Estimated by a model fitted to DFT

Pm3̄n Nb₃Sn(100)/Fm3̄m Co(100)
functional: ML-r²SCAN+rVV10
W_sep: 3.6 J m-2

I4/mmm Mn₂Au(001)/I4/mcm Hf₂Si(101)
functional: ML-r²SCAN+rVV10
W_sep: 3.4 J m-2